{"formula": "K5Sr4Ta5Tc4O27", "sg": "P4/mmm", "xc": "ML-r2SCAN and HSE06", "static ε_r": 38.0}
{"formula": "Cu3Be8Al", "sg": "R3m", "xc": "ML-DFT (r2SCAN)", "Drude plasma energy ħΩ_p [eV]": 4.91}